Machine-learning estimates, not calculations

formula, space group, case, theory, remark, result
calcium difluoride, "Fm-3m, cubic", O-Be pair (O_F–Be_Ca), ML-predicted DFT-HSE06, shallow levels aren't counted, (−3/−1) transition level above the valence band 9.3 eV
alpha-quartz silicon dioxide, -, Cr-Hf pair (Cr_i–Hf_Si), ML-predicted DFT-HSE06, -, Eb for neutral defects (positive = bound) 0.61 eV
indium gallium zinc oxide, "P2/m, monoclinic", "vacancy-Y pair (Vac_In–Y_Ga), an ordered alloy", surrogate DFT-HSE06, shallow levels aren't counted, (−3/−2) triple acceptor level above the valence band 1.54 eV
sapphire (aluminium oxide), -, Sn-C pair (Sn_Al–C_O), ML-predicted DFT-HSE06, -, Eb for neutral defects (positive = bound) 3.95 eV